Properties predicted by machine learning for known or invented materials

[ML-r²SCAN+rVV10] VS2/single-layer SnO: unrelaxed interfacial cleavage energy = 0.26 J/m^2
[ML-r²SCAN] KAlVIn2N5 [P3121]: hole effective mass mh* = 1.59 m_0